| Crystal | Method | Result |
|---|---|---|
| tetragonal AlInAs₂(100) [zincblende (110)] on top of tetragonal ZnAl₂Se₄(100) | ML-r2SCAN+rVV10 with HSE06 band edges | valence band offset of AlInAs₂ with respect to ZnAl₂Se₄ 1.24 eV |
| tetragonal In₂S₃(001) on top of orthorhombic CaMnO₃(010) | ML-r2SCAN+rVV10 with HSE06 band edges | valence band offset of In₂S₃ with respect to CaMnO₃ 0.94 eV |